Q: What does ML-r2SCAN give for LaPt$_2$Al$_3$ [Cmcm, No. 63]?
A: The reflectance at 633 nm is 53.1 %.

Task: estimate the ML-r2SCAN result for HfRhPdZn [F$\bar{4}$3m, No. 216].
Answer: unscreened Drude plasma energy 5.56 eV

Task: estimate the ML-r2SCAN result for La$_8$Co$_2$Rh$_3$ [C2/m, No. 12].
Answer: ħω_p (max) 2.59 eV

Q: What does ML-r2SCAN give for SrSc [Pnma]?
A: The lowest plasma frequency ω$_p$ is 1.05 eV.

Q: What does ML-r2SCAN give for melt-quenched amorphous Co–B–N (7 at.% Co, 9 at.% B and 84 at.% N) (remark: a learned potential made the glass)?
A: The average number of nearest neighbors per atom is 4.5.

Task: estimate the ML-r2SCAN+U result for Ag2CuScO4 [P2/m].
Answer: predicted volume deformation potential of the minimum direct band gap -0.08 eV

Task: estimate the ML-r2SCAN+rVV10 result for a film of Na(110) on lithiophosphate-structured Li$_3$PO$_4$(010) (remark: this method failed a lab check).
Answer: angle of contact 81 deg

Q: What does ML-r2SCAN+U give for Pr$_2$Zn$_4$Cr$_2$FeO$_{14}$ [P1, No. 1] (at 300 K)?
A: The lattice thermal conductivity (k$_L$) is 1.76 W/m-K.

Q: What does ML-r2SCAN+rVV10 give for melt-quenched amorphous Si-Al-Y-O-N (cation ratio Si:Al:Y = 42:34:24, N/(N+O) = 0.08) (remark: a learned potential made the glass)?
A: The mean coordination of the cations is 4.72.

Task: estimate the ML-r2SCAN with HSE06 band edges result for Si-site As in MgSiP$_2$ [Pna2$_1$, No. 33] (remark: further charges may be stable).
Answer: (0/-) thermodynamic transition level below the conduction band edge 0.65 eV

Q: What does ML-r2SCAN+rVV10 give for a film of K(110) on rock salt-structured NaF(110) (remark: this method failed a lab check)?
A: The angle of contact is 22 deg.

Task: estimate the ML-r2SCAN+rVV10 result for HfTeS [P3m1, No. 156] (at 300 K).
Answer: lattice thermal diffusivity 5.7 mm²/s